Machine-learning estimates, not calculations

| Formula | Functional | Remark | Work of separation [J/m²] |
|---|---|---|---|
| hexagonal WC(10-10)/cubic TiIr3(110) | ML-r2SCAN+rVV10 | - | 5.21 |
| R-3m PdCoO2(01-12) on Pnnm CuSe2(001) | ML-r2SCAN+rVV10 | - | 1.3 |
| orthorhombic ZrSi(001)/hexagonal Pr(0001) | ML-r2SCAN+rVV10 | - | 2.46 |
| rhombohedral MoB2(10-14)/B2 TbMg(100) | ML-r2SCAN+rVV10 | - | 3.28 |
| LiTaO3(11−20) (lithium niobate type)/Ca(001) interface | ML-r2SCAN+rVV10 | this method failed a lab check: a work of adhesion's change between two substrates | 1.59 |
| WC-type MoP(10-10)/SiC(100) (F-43m) | ML-r2SCAN+rVV10 | this method failed a lab check: work of separation | 3.31 |
| fcc Cu(100)/β-Mg2V2O7(010) | ML-r2SCAN+rVV10 | this method failed a lab check: work of separation | 0.91 |
| CsCl-type YbIn(110)/hexagonal WC(10-11) | ML-r2SCAN+rVV10 | - | 2.81 |
| hexagonal Pt2Ge(10-10)/cubic HfC(100) | ML-r2SCAN+rVV10 | - | 2.92 |
| P63/mmc Sr(0001) on Fm-3m CoSi2(110) | ML-r2SCAN+rVV10 | - | 2.34 |
| hexagonal VP(10-10)/anti-Ruddlesden-Popper Ca4P2O(001) | ML-r2SCAN+rVV10 | this method failed a lab check: work of separation | 0.81 |
| trigonal Sb2Te(0001)/rhombohedral Ti5Al2C3(0001) | ML-r2SCAN+rVV10 | - | 2.54 |